# Learned estimates of DFT results for possibly hypothetical materials (not first-principles results)

Zr3Mg in contact with SiO2 by ML-r²SCAN (remark: a learned potential made the glass; this method failed a lab check) → effective metal work function 3.41 eV
LaNb on amorphous ZrO2 with 7 O/nm² between them by ML-r²SCAN (remark: a learned potential made the glass; this method failed a lab check) → effective metal work function 3.49 eV
PbTi in contact with Al2O3, with 2 O/nm² at the interface by ML-r²SCAN (remark: a learned potential made the glass; this method failed a lab check) → effective metal work function 4.05 eV
Ca3Al on amorphous HfSiO4 by ML-r²SCAN (remark: a learned potential made the glass; this method failed a lab check) → effective metal work function 3.64 eV
largely disordered Al in contact with SiO2 by ML-r²SCAN (remark: a learned potential made the glass; this method failed a lab check) → effective metal work function 3.86 eV
crystalline Sc3Zr in contact with HfO2 by ML-r²SCAN (remark: a learned potential made the glass; this method failed a lab check) → effective metal work function 3.43 eV
Co3Sc in contact with ZrO2 by ML-r²SCAN (remark: a learned potential made the glass; this method failed a lab check) → effective metal work function 3.79 eV
crystalline Hf3InN4 in contact with Al2O3 by ML-r²SCAN (remark: a learned potential made the glass; this method failed a lab check) → effective metal work function 4.67 eV
Cd3Mo in contact with HfO2 by ML-r²SCAN (remark: a learned potential made the glass; this method failed a lab check) → effective metal work function 3.81 eV
crystalline V3Hf in contact with Al2O3 by ML-r²SCAN (remark: a learned potential made the glass; this method failed a lab check) → effective metal work function 3.57 eV
crystalline ScTaC2 in contact with HfO2, with 2 O/nm² at the interface by ML-r²SCAN (remark: a learned potential made the glass; this method failed a lab check) → effective metal work function 3.88 eV
crystalline MoAlC2 in contact with Al2O3, with 2 O/nm² at the interface by ML-r²SCAN (remark: a learned potential made the glass; this method failed a lab check) → effective metal work function 3.84 eV
crystalline TiC on amorphous ZrO2 with 2 O/nm² between them by ML-r²SCAN (remark: a learned potential made the glass; this method failed a lab check) → effective metal work function 3.58 eV
Ga3Cu on amorphous SiO2 by ML-r²SCAN (remark: a learned potential made the glass; this method failed a lab check) → effective metal work function 4.20 eV
crystalline Re3MoN4 in contact with Al2O3, with 4.5 O/nm² at the interface by ML-r²SCAN (remark: a learned potential made the glass; this method failed a lab check) → effective metal work function 5.24 eV
La3Pt on amorphous SiO2 by ML-r²SCAN (remark: a learned potential made the glass; this method failed a lab check) → effective metal work function 3.08 eV